* Pd(111)–tugarinovite-structured MoO2(010) interface: ML-r²SCAN+rVV10 (remark: this method failed a lab check) work of separation 1.25 J/m²
* cubic K2Pd (#225): ML-r²SCAN shear modulus G 5.3 GPa